Predictions of a model fitted to DFT (not calculations).

| crystal | space group | system | method | remark | result |
|---|---|---|---|---|---|
| Dy3SbBr6 | R-3 | - | ML-r2SCAN meta-GGA | - | shear modulus 8.5 GPa |
| CaLa2Sc | P4/mmm | (001) surface | ML-r2SCAN meta-GGA | - | E_ads(S) from r2SCAN -3.88 eV |
| β-Mo2N(101) contact on trigonal Ge2Sb2Te5(0001) | - | - | ML-r2SCAN+rVV10 with HSE06 band edges | this method failed a lab check | n-SBH 0.09 eV |
| AgNbO3–Ca0.5Pb0.5Hf0.5Ge0.5O3 heterointerface, coherently strained to (001)-oriented BiScO3 | - | - | an ML model of a dielectric-dependent hybrid+SOC | this method failed a lab check | VBO (AgNbO3 − Ca0.5Pb0.5Hf0.5Ge0.5O3) -0.17 eV |
| interface between Be(0001) and La-terminated La2SiO5(010) | - | - | ML-r2SCAN+rVV10 | this method failed a lab check | reversible work per unit area to separate the interface into two free surfaces 0.95 J m⁻² |
| Si1−xGex (x = 0.125)–Si heterointerface, coherently strained to (001)-oriented Si0.125Ge0.875 | - | - | ML-HSE06+SOC | this method failed a lab check | VBO (Si0.875Ge0.125 − Si) 0.06 eV |
| FeBr4 | Cmmm | - | ML-HSE06 hybrid DFT | - | estimated VBM–CBM gap 0.04 eV |
| Zn2MgCa6N6 | I4/mmm | - | ML-r2SCANh | - | ε_inf 5.36 |
| Pd7Rh | Fm-3m | Pd vacancy diffusion, path: the easiest | ML-r2SCAN on a learned potential's paths | - | migration energy barrier 0.96 eV |
| amorphous Si85Hf15 oxynitride with 45% N | - | - | ML-r2SCAN+rVV10 | a learned potential made the glass | gravimetric density 3.77 g/cm³ |
| Na2Cu15Ag3P40 | Cm | C on P's site | ML-HSE06 hybrid DFT | further charges may be stable | acceptor level (0/-1) above E_v 0.07 eV |
| cubic PbSe(110) on rhombohedral CsICl2(01-12) | - | - | ML-r2SCAN+rVV10 | this method failed a lab check | work per unit area to separate the interface into two free surfaces 0.30 J m⁻² |